Rough figures, taken from calculations and perturbed at random.

Approximate HSE06 + spin-orbit coupling predicts the E_v(Hg0.125Cd0.875S0.125Te0.875) - E_v(Zn0.0625Cd0.9375Se0.125Te0.875) for the Hg0.125Cd0.875S0.125Te0.875/Zn0.0625Cd0.9375Se0.125Te0.875 heterojunction on CdTe(110) to be 0.11 eV.
Based on approximate HSE06 + spin-orbit coupling, the E_v(AlAs0.6875Sb0.3125) - E_v(In0.125Ga0.875As0.875Sb0.125) for the AlAs0.6875Sb0.3125/In0.125Ga0.875As0.875Sb0.125 heterojunction on AlAs0.6875Sb0.3125(110) is estimated at about -0.30 eV.
Modelling Al0.5625Ga0.4375Sb/AlSb on GaSb(110) with approximate HSE06 + spin-orbit coupling, one finds that the E_v(Al0.5625Ga0.4375Sb) - E_v(AlSb) is 0.1 eV.
System: the Mg0.1875Zn0.8125O/Mg0.0625Zn0.9375O heterojunction on GaN(10−10) (remark: this method failed a lab check: barrier for holes); functional: approximate HSE06 + spin-orbit coupling; E_v(Mg0.1875Zn0.8125O) - E_v(Mg0.0625Zn0.9375O): -0.04 eV.
Approximate HSE06 + spin-orbit coupling predicts the E_v(MgS0.875Se0.125) - E_v(ZnSe) for the MgS0.875Se0.125/ZnSe heterojunction on GaAs(001) to be -1.34 eV.
Our approximate HSE06 + spin-orbit coupling estimate of the E_v(In0.875Ga0.125As) - E_v(InAs0.8125P0.1875) for In0.875Ga0.125As/InAs0.8125P0.1875 on GaSb(001) is about 0.15 eV.
The E_v(Hg0.125Cd0.875S0.9375Se0.0625) - E_v(MgS0.5625Se0.1875Te0.25) obtained with approximate HSE06 + spin-orbit coupling for the Hg0.125Cd0.875S0.9375Se0.0625/MgS0.5625Se0.1875Te0.25 heterojunction on InP(001) is about -0.49 eV.
Within the approximate dielectric-dependent hybrid + spin-orbit coupling approximation, the E_v(Sr0.5Pb0.5TiO3) - E_v(NaTaO3) for the Sr0.5Pb0.5TiO3/NaTaO3 heterojunction on KTaO3(001) takes the value about 1.2 eV.
The E_v(In0.125Al0.875N) - E_v(AlN) that approximate HSE06 + spin-orbit coupling assigns to the In0.125Al0.875N/AlN heterojunction on Al0.625Ga0.375N(0001) (remark: this method failed a lab check: barrier for holes) is 0.27 eV.
Approximate HSE06 + spin-orbit coupling | the Al0.1875Ga0.8125Sb/In0.0625Al0.625Ga0.3125Sb heterojunction on Al0.1875Ga0.8125Sb(001) | E_v(Al0.1875Ga0.8125Sb) - E_v(In0.0625Al0.625Ga0.3125Sb) | about 0.17 eV
This section concerns the LaScO3/Sr0.5Pb0.5ZrO3 heterojunction on Sr0.5Pb0.5ZrO3(001), whose E_v(LaScO3) - E_v(Sr0.5Pb0.5ZrO3) in approximate dielectric-dependent hybrid + spin-orbit coupling is about -0.45 eV.
Result for the AlSb/GaAs0.1875Sb0.8125 heterojunction on GaSb(001), approximate HSE06 + spin-orbit coupling level, E_v(AlSb) - E_v(GaAs0.1875Sb0.8125): -0.3 eV.
